Rough figures, taken from calculations and perturbed at random

α-Al<sub>2</sub>O<sub>3</sub>, carbon-zirconium pair (C<sub>O</sub>–Zr<sub>Al</sub>)
functional: approximate HSE06 hybrid DFT
remark: C_O–Zr_Al(+5) may not be converged; C_O–Zr_Al(+4) may not be converged; the host may rearrange around C_O–Zr_Al(+4); the host may rearrange around C_O–Zr_Al(+5)
(5+/4+) charge transition level above the VBM: 1.36 eV

monoclinic HfO<sub>2</sub> (space group P2<sub>1</sub>/c, monoclinic), sulfur-yttrium pair (S<sub>O</sub>–Y<sub>Hf</sub>)
functional: approximate HSE06 hybrid DFT
remark: the host may rearrange around S_O–Y_Hf(+5); S_O–Y_Hf(+5) may not be converged; a level of S_O–Y_Hf may be missing
(5+/3+) charge transition level above the VBM: 1.17 eV

baddeleyite (ZrO<sub>2</sub>), niobium-fluorine pair (Nb<sub>Zr</sub>–F<sub>i</sub>)
functional: approximate HSE06 hybrid DFT
remark: Nb_Zr–F_i can rearrange into a lower defect
(+/0) charge transition level above the VBM: 0.76 eV

β-Si<sub>3</sub>N<sub>4</sub> (space group P6<sub>3</sub>/m, hexagonal), hafnium-oxygen pair (Hf<sub>Si</sub>–O<sub>N</sub>)
functional: approximate HSE06 hybrid DFT
remark: the host may rearrange around Hf_Si–O_N(-1)
(+/−) charge transition level above the VBM: 3.62 eV

4H-SiC (space group P6<sub>3</sub>mc, hexagonal), arsenic-nitrogen pair (As<sub>Si</sub>–N<sub>C</sub>)
functional: approximate HSE06 hybrid DFT
(+/0) charge transition level above the VBM: 2.37 eV

α-quartz SiO<sub>2</sub>, carbon-potassium pair (C<sub>O</sub>–K<sub>i</sub>)
functional: approximate HSE06 hybrid DFT
remark: C_O–K_i(+3) may not be converged; C_O–K_i(+2) may not be converged; the host may rearrange around C_O–K_i(+3)
(3+/2+) charge transition level above the VBM: 1.37 eV

Si, carbon-fluorine pair (C<sub>Si</sub>–F<sub>i</sub>)
functional: approximate HSE06 hybrid DFT
(+/−) charge transition level above the VBM: 1.04 eV

cubic BN, sulfur-sulfur pair (S<sub>N</sub>–S<sub>N</sub>)
functional: approximate HSE06 hybrid DFT
(2+/0) charge transition level above the VBM: 5.35 eV

monoclinic Ga<sub>2</sub>O<sub>3</sub>, iron-sulfur pair (Fe<sub>Ga</sub>–S<sub>O</sub>)
functional: approximate HSE06 hybrid DFT
acceptor ionization energy (0/−): 3.52 eV

Ge, sulfur-fluorine pair (S<sub>Ge</sub>–F<sub>i</sub>)
functional: approximate HSE06 hybrid DFT
(+/−) charge transition level above the VBM: 0.78 eV

GaN (gallium nitride), arsenic-scandium pair (As<sub>N</sub>–Sc<sub>Ga</sub>)
functional: approximate HSE06 hybrid DFT
(+/0) charge transition level above the VBM: 0.77 eV

ordered Hf<sub>0.5</sub>Zr<sub>0.5</sub>O<sub>2</sub> (space group Pc, monoclinic), tantalum-vacancy pair (Ta<sub>Hf</sub>–V<sub>Hf</sub>), alloy in an ordered configuration
functional: approximate HSE06 hybrid DFT
remark: the host may rearrange around Ta_Hf–v_Hf(0)
acceptor ionization energy (0/−): 2.53 eV